Learned estimates of DFT results for materials that may not exist (not first-principles results)

ML-r²SCAN, quasi-harmonic to first order run on triclinic Al₄Be₃Mg₄CaP₄N₁₆ (P1̄, No. 2) finished: r2SCAN-calculated average linear thermal expansivity at T = 300 K = 5.0 ppm/°C
ML-r²SCAN, quasi-harmonic to first order run on monoclinic Ti₄Bi₄Na₅O₁₆F (C2/c, No. 15) finished: r2SCAN-calculated average linear thermal expansivity at T = 300 K = 11.3 ppm/°C
ML-r²SCAN+rVV10, quasi-harmonic to first order run on cubic NbCu₃Te₄ (P4̄3m, No. 215) finished: r2SCAN-calculated average linear thermal expansivity at T = 300 K = 12.3 ppm/°C
ML-r²SCAN, quasi-harmonic to first order run on monoclinic MoHf₂O₇ (P2₁/m, No. 11) finished: r2SCAN-calculated average linear thermal expansivity at T = 300 K = 6.2 ppm/°C